triclinic CoMgAs2O7 [P1]
functional: ML-PBEsol+U
strongest infrared line's intensity: 948 km/mol

ZnInGaSe4 [I-4], at 300 K
functional: ML-r²SCAN+rVV10
lattice thermal conductivity: 6.4 W/(m K)

triclinic Ge13H20Cl2O5 [P1]
functional: ML-r²SCAN+rVV10
cohesive energy: 3.37 eV/atom

rhombohedral InGeSe [R-3m]
functional: ML-r²SCAN+rVV10 and r²SCAN
strongest infrared line: 194 cm-1

tetragonal cesium platinum bromide (Cs2PtBr4) [P4/mmm]
functional: ML-r²SCAN+rVV10 and r²SCAN
electron Frohlich coupling: 4.7

Na2PtO3 [Fddd]
functional: ML-DFT-r2SCAN
hole mass (along c): 2.97 m_e

orthorhombic Sr4SbNSe [Cmcm]
functional: ML-r²SCAN+rVV10
distance to the next valence band: 0.008 eV

monoclinic Zr2NbFe5Lu2 intermetallic [Pm]
functional: ML-DFT-r2SCAN
volume: 17.1 Å³/atom

Gd2ZrNb2GeO12 [P-1]
functional: ML-DFT-HSE06
density: 6.45 g/cm³

Ca2AcAlO5 [I4/mcm]
functional: ML-DFT-r2SCAN
hole mass (along c): 1.67 m_e

Nb3AgAl3Si2 [P-62m]
functional: ML-DFT-r2SCAN
Young's modulus: 171 GPa

trigonal Ta2Co12B6MoW3 [P-3m1]
functional: ML-DFT-r2SCAN
spin polarisation at Fermi level: -4 %